Estimates from a network trained on simulations for materials that may not exist.

Compound, Theory, Remark, Interlayer separation energy [J m⁻²]
double-layer ZrTeSe, ML-r2SCAN+rVV10, this method failed a lab check, 0.295
double-layer SnPFO₃, ML-r2SCAN+rVV10, this method failed a lab check, 0.318
double-layer HfTeSe, ML-r2SCAN+rVV10, this method failed a lab check, 0.287
double-layer MnSO₃, ML-r2SCAN+rVV10, this method failed a lab check, 0.332
double-layer CdCl₂, ML-r2SCAN+rVV10, this method failed a lab check, 0.181
double-layer GaGeS, ML-r2SCAN+rVV10, this method failed a lab check, 0.253
bilayer LiAlO2Te6, ML-r2SCAN+rVV10, this method failed a lab check, 0.337
double-layer MoCu₂Te₄, ML-r2SCAN+rVV10, this method failed a lab check, 0.344